Formula  Theory  Remark  Unrelaxed W_sep [J m-2]
crystalline Nb3YN4/amorphous Al2O3 interface, interfacial oxygen 4.5 nm⁻²  ML-r2SCAN  a learned potential made the glass  4.03
Ru3Hf on amorphous HfO2 with 4.5 O/nm² between them  ML-r2SCAN  a learned potential made the glass  3.51
crystalline V3NbC4/amorphous HfO2 interface  ML-r2SCAN  a learned potential made the glass  1.29
WZr/amorphous ZrO2 interface  ML-r2SCAN  a learned potential made the glass  3.81
HfRh/amorphous ZrO2 interface  ML-r2SCAN  a learned potential made the glass  3.61
crystalline ZrC on amorphous Al2O3  ML-r2SCAN  a learned potential made the glass  1.63
LaIn/amorphous Al2O3 interface  ML-r2SCAN  a learned potential made the glass  2.39
PbTi on amorphous HfO2  ML-r2SCAN  a learned potential made the glass  1.25
TlW/amorphous ZrO2 interface, interfacial oxygen 4.5 nm⁻²  ML-r2SCAN  a learned potential made the glass  1.99
Au3Ta on amorphous HfO2 with 4.5 O/nm² between them  ML-r2SCAN  a learned potential made the glass  3.22
Ta3N/amorphous Al2O3 interface  ML-r2SCAN  a learned potential made the glass  2.48
largely disordered La3Hf/amorphous ZrO2 interface  ML-r2SCAN  a learned potential made the glass  4.37
Os3Nb on amorphous Al2O3 with 2 O/nm² between them  ML-r2SCAN  a learned potential made the glass  2.24
crystalline TaTi/amorphous HfO2 interface, interfacial oxygen 4.5 nm⁻²  ML-r2SCAN  a learned potential made the glass  3.48
CdAu on amorphous Al2O3  ML-r2SCAN  a learned potential made the glass  0.69
Nb3Tl on amorphous HfO2  ML-r2SCAN  a learned potential made the glass  1.31
crystalline NiW/amorphous SiO2 interface  ML-r2SCAN  a learned potential made the glass  1.61
Ta3La/amorphous ZrO2 interface  ML-r2SCAN  a learned potential made the glass  2.95
In3Ru/amorphous Al2O3 interface  ML-r2SCAN  a learned potential made the glass  0.44
Ta3Hf on amorphous ZrO2  ML-r2SCAN  a learned potential made the glass  3.95
Ca3Ti/amorphous Al2O3 interface  ML-r2SCAN  a learned potential made the glass  3.02
Sr3Fe/amorphous ZrO2 interface  ML-r2SCAN  a learned potential made the glass  2.98
In3Hf/amorphous SiO2 interface  ML-r2SCAN  a learned potential made the glass  0.14
Zr3Si on amorphous Al2O3 with 7 O/nm² between them  ML-r2SCAN  a learned potential made the glass  2.55